Machine-learning estimates, not calculations

Calculations on interstitial I atoms, q = +1 in 4H-SiC with ML-predicted r2SCAN yield an energy barrier for diffusion (excluding formation) of 1.91 eV. With surrogate HSE06, we obtain for the nearest-neighbour pair of the As_O substitutional defect and N substituting for O in monoclinic HfO2 (remark: shallow levels aren't counted) a transition level above valence band (+4/+2) of 2.01 eV.